# Values estimated by a neural network for real and hypothetical materials

| compound | symmetry | system | functional | remark | (1-/0) charge transition level above the VBM [eV] |
|---|---|---|---|---|---|
| Y2W3O12 | Pbcn, orthorhombic | substitutional fluorine on the oxygen site (F(O)) | ML-HSE | further charges may be stable | 5.49 |
| Sr2Mg2Se5 | P21/c | F on Se's site | ML-r2SCAN+rVV10 with HSE06 band edges | further charges may be stable | 0.95 |
| Zn3Al2P4 | C2/c, monoclinic | antisite aluminum on the zinc sublattice (Al(Zn)) | ML-HSE | further charges may be stable | 1.80 |
| Ca3Al2Si3O12 | Ia-3d, cubic | substitutional iodine on the oxygen site (I(O)) | ML-HSE | further charges may be stable | 5.86 |
| Ba5Ga6O14 | P21/c, monoclinic | substitutional lithium on the barium site (Li(Ba)) | ML-DD-RSH-CAM | further charges may be stable | 2.23 |
| As2Te3 | Pnma | Si on As's site | ML-r2SCAN with HSE06 band edges | further charges may be stable | 0.32 |
| SrGa2O4 | P21/c, monoclinic | substitutional zinc on the gallium site (Zn(Ga)) | ML-HSE | further charges may be stable | 1.24 |
| YMoN3 | P21/m | Mo vacancy | ML-HSE | further charges may be stable | 2.07 |
| IrAs3 | Im-3 | C on As's site | ML-HSE | further charges may be stable | 0.00 |
| Al2SiO5 | Pnnm | Zr on Al's site | ML-r2SCAN with HSE06 band edges | further charges may be stable | 6.40 |
| BAsO3 | P-1, triclinic | oxygen vacancy (V(O)) | ML-HSE | further charges may be stable | 4.56 |
| Cd2GeSiAs4 | I-4 | Zn on Ge's site | ML-HSE | further charges may be stable | 0.06 |